Estimates for ideal, clean interfaces

## MnPd (110) (P4/mmm)/Cr3C (011) (Pnma) junction
surrogate r²SCAN+rVV10 results
work of separation: 4.13 J/m²